To the reader: each result here is what a machine-learned model estimates the named functional would give, not a calculation or measurement. Some random noise has been added.

The entry for interstitial B next to interstitial Nb in diamond cubic Si (Fd-3m) records the ML-predicted HSE E_b (neutral defects, positive = bound) as 1.7 eV.
Next is Co_Si–Be_Ge in zincblende Si0.5Ge0.5 (an ordered alloy), where ML-predicted HSE puts the binding energy E_b (neutral defects, energy cost of separating the pair) at 0.2 eV.
The ML-predicted HSE functional places the binding energy of the complex (positive if bound) for neutral pair from neutral constituents for N on Si's site next to interstitial Na in diamond cubic Si (Fd-3m) at 1.5 eV.
Going by ML-predicted HSE, the binding energy (positive if they attract) (between neutral defects) for the Mnᵢ–La_Ga complex in CuAu-type GaInAs₂ (ordered alloy phase) should be 1.03 eV.
In the ML-predicted r²SCAN description of Ni(111)/Hf-ended orthorhombic perovskite-type SrHfO$_3$(010) with a sheet density of 1.0e15 O atoms per cm² between film and substrate (remark: not checked against measurements), the work of adhesion (energy per area to part the interface into relaxed surfaces, leaving the impurity where the energy is lower) is 0.6 J/m^2.
Estimated work of separation (relaxed, with the impurity staying on whichever surface gives the lower energy) for delafossite-type PdCoO$_2$(01$\bar{1}$2) coated with Ag(111), with S at 9.3 atoms per nm² at the boundary (remark: not checked against measurements) (ML-predicted r²SCAN): 0.70 J/m^2.
For Hf(0001) in contact with anti-CdI2-type Ta$_2$C(01$\bar{1}$1) across an interface containing Ti at 7.7 atoms per nm² (remark: not checked against measurements), we find the ML-predicted r²SCAN work of separation after relaxation to be 3.8 J/m^2.
The value we adopt for the ML-predicted HSE E_b for neutral pair from neutral constituents (positive means attraction) of the H–Sc complex (H_i–Sc_i) in rutile titania is 0.0 eV.
For a system consisting of the Zn_i defect at an interface site in the ReSi (relaxed from COD 4124670)/Si(111) stack (remark: an idealized interface), the ML-predicted r²SCAN segregation energy (negative when the best interface site is more stable than a site inside the semiconductor) is about -1.5 eV.
Using ML-predicted HSE, we find that the Eb for neutral defects (positive = bound) for Pt on Ge's site next to interstitial H in zinc-blende SiGe (F-43m, an ordered alloy) is about 1.7 eV.
